# ML estimates for materials that may not exist

Formula  Space group  Method  High-frequency dielectric constant ε∞
Li₂BiScS₄  P2/m, monoclinic  ML-HSE06 hybrid DFT  7.15